Ga5Y3GeO14 [P3]
functional: ML-r2SCAN shifted to the HSE06 gap
energy at which direct absorption first reaches 10 per micrometre: 6.08 eV

RuCo3Zr4 [P6_3/mmc]
functional: ML-DFT (r2SCAN)
interband ε_2 at 5 eV: 12.0

Sr2Mg5Mn6Ga8Ag5 [P-42m]
functional: ML-DFT (r2SCAN)
α_s (opaque sample): 37.8 %

PtNiOs [P-31m]
functional: ML-DFT (r2SCAN)
total magnetic moment per atom: 0.000 μ_B/atom

RhRuMn6 [P4/mmm]
functional: ML-DFT (r2SCAN)
stiffness coefficient c33: 191 GPa

Li8TiSb4 [Fd-3m], at 300 K
functional: ML-r2SCAN+rVV10
κ_L: 2.16 W/m·K

V6GdS8 [R-3]
functional: ML-DFT (r2SCAN)
volume: 17.2 Å^3/atom

Ga2Cd3Pd2 [C2/m]
functional: ML-DFT (r2SCAN)
reflectance (λ = 650 nm): 66.9 %

Cd16Y7GdNa8O32 [P2_1]
functional: ML-r2SCAN + spin-orbit coupling
band gap E_g including spin-orbit coupling (r2SCAN): 1.60 eV

Au3AgSe2 [R-3m]
functional: ML-r2SCAN+rVV10 shifted to the HSE06 gap
n_o(589 nm): 3.41

Pd9MgSi2 [P4/mmm]
functional: ML-DFT (r2SCAN)
remark: probably metallic, and in good metals electrons carry most of the heat
minimum lattice thermal conductivity: 0.88 W/m·K

Al3Sc(111) on SnO2(101) (rutile structure)
functional: ML-r2SCAN+rVV10
interfacial spacing d: 1.16 Å

SnCd2SiP4 [I-4], Rh-for-Si substitution (Rh_Si)
functional: ML-r2SCAN, against HSE06's band edges
min(E_T − E_V, E_C − E_T) for the deepest defect level: 0.90 eV

PaNa5S5 [C2/m]
functional: ML-r2SCAN shifted to the HSE06 gap
energy at which direct absorption first reaches 1 per micrometre: 3.29 eV

Al(001)/Ti-terminated Ti3AlC2(0001) (312 MAX type) stack
functional: ML-r2SCAN+rVV10
remark: this method failed a lab check
contact angle (CA): 0 °

CaDyVS4 [Imma]
functional: ML-r2SCAN shifted to the HSE06 gap
energy at which direct absorption first reaches 10 per micrometre: 2.61 eV